Approximate values: calculated results with some random noise added.

The value we adopt for the approximate DFT (r2SCAN) barrier to migration along the (0 0 1) plane of F migration by the interstitial mechanism in WSe2 (P63/mmc, bulk 2H, charge -1) (remark: r2SCAN's barrier changed by -0.10 eV from the smaller supercell to the larger, so it may not be converged in the cell's size) is 1.34 eV.
Result for Cr migration by the vacancy mechanism in Nb (Im-3m, bcc, on Nb's site, paired with a vacancy of Nb), approximate DFT (r2SCAN) level, 3D migration barrier: about 0.9 eV.
The approximate DFT (r2SCAN) functional places the [0 0 1] migration barrier for vanadium hopping between interstitial positions in zirconium silicate (I41/amd, zircon-type, 2+ charge state, unpaired electrons: 3) at 0.4 eV.
The 3D migration barrier obtained with approximate DFT (r2SCAN) for O-vacancy-assisted migration of O-site N in scandium oxide (Ia-3, bixbyite, 1+ charge state) is about 2.0 eV.
In the approximate DFT (r2SCAN) description of Be hopping between interstitial positions in zinc telluride (F-43m, zinc-blende, 2+ charge state), the 3D migration barrier is 0.65 eV.
Applied to C migration by the interstitial mechanism in In2O3 (Ia-3, bixbyite, charge +4), approximate DFT (r2SCAN) gives the 3D migration barrier as 1.55 eV.
Based on approximate DFT (r2SCAN), the 3D migration barrier for Zr hopping between interstitial positions in magnesium oxide (Fm-3m, rock-salt, 4+ charge state) (remark: 1 of the search's elastic bands or relaxations gave no result, which could hide a lower path; r2SCAN's barrier changed by -0.43 eV from the smaller supercell to the larger, so it may not be converged in the cell's size) is estimated at 3.87 eV.
The approximate hybrid DFT (HSE06) number for the barrier to migration along the (0 0 1) plane of H hopping between interstitial positions in silicon carbide (P63mc, 4H, 1- charge state) is 3.3 eV.
